ZnNiF4 (R-3m); ML-r2SCAN+U; largest spin moment within a sphere: 1.8 μB
orthorhombic Mg₅CrCo₁₂Ag₅Ir (No. 71); ML-r2SCAN; largest spin moment within a sphere: 2.2 μB
VNiRhIr (I-4m2); ML-r2SCAN; largest spin moment within a sphere: 0.5 μB
La12Ni6P (Im-3); ML-r2SCAN; largest spin moment within a sphere: 0.1 μB
Ti4MnAl (C2221); ML-r2SCAN; largest spin moment within a sphere: 2.4 μB
hexagonal Ni₃SnSb (No. 187); ML-r2SCAN; largest spin moment within a sphere: 0.2 μB
tetragonal Ti₅VPt₂ (No. 115); ML-r2SCAN; largest spin moment within a sphere: 1.1 μB
tetragonal RuRhGe₄ (No. 123); ML-r2SCAN; largest spin moment within a sphere: 0.3 μB